ML-r2SCAN gives HoTmSe3 (No. 11) an electron effective mass of 0.49 m_e.
ML-r²SCAN+rVV10 gives Hf6Hg6TeS14(110) (No. 107) an ionization potential of 5.49 eV.
ML-r²SCAN on a learned potential's paths gives oxygen vacancy migration in Bi2O2Se (No. 58) (ion charge: -2, path: the easiest) a migration barrier of 0.34 eV.
ML-r2SCAN gives Na4Ag6Te10O35 (No. 157) a plasma frequency of 0.72 eV.
ML-r2SCAN gives Si28.6Sr7.4Ta2.7O41.1N20.2 glass (remark: a learned potential made the glass) a formation energy of -2.32 eV/atom.
ML-r2SCAN predicts that BaCu2O2 (No. 141) has an estimated band gap of 1.63 eV.
ML-r2SCAN gives LiCd2GaO4 (No. 82) a mean lattice thermal conductivity with one isotope of each element at 300 K by the Boltzmann equation in r2SCAN of 7.5 W/(m K).
ML-HSE06 gives Se on Sb's site in Ca2AuSb (Fm-3m) (remark: further charges may be stable) a transition level above valence band (+1/0) of 0.30 eV.
ML-HSE06 gives iodine incorporated on the tellurium sublattice (I_Te) in TeO2 (No. 19) (remark: further charges may be stable) a transition level above valence band (+1/0) of 2.47 eV.
ML-r²SCAN+rVV10 with HSE06 band edges gives rhodium(111) on top of magnesium aluminate (001) an electron barrier of 3.63 eV.
ML-r2SCAN gives V4Co5 (I4/mmm) an estimated band gap of 0.00 eV.
ML-r²SCAN with HSE06 band edges gives the palladium diantimonide/germanium(100) interface (remark: this method failed a lab check) an electron barrier of 0.69 eV.
ML-r2SCAN predicts that Nb6IrSi (No. 59) has an estimated band gap of 0.00 eV.
ML-HSE06 + SOC gives In0.3125Ga0.6875As/GaAs on InP(001) (remark: this method failed a lab check) an electron barrier from the first layer into the second of 0.20 eV.
ML-r²SCAN+rVV10 predicts that germanium-tellurium-selenium glass (41 at.% Ge, 43 at.% Te and 16 at.% Se) (remark: a learned potential made the glass) has a density of 5.20 g/cm³.
ML-r²SCAN+rVV10 predicts that Bi20.7Sr14.1Sc9.3O49.8N6.2 glass (remark: a learned potential made the glass) has a formation energy of -2.19 eV/atom.